crystal; symmetry; method; predicted VBM–CBM gap [eV]
Rb2Ni3F8; #12; ML-r2SCAN+U; 4.8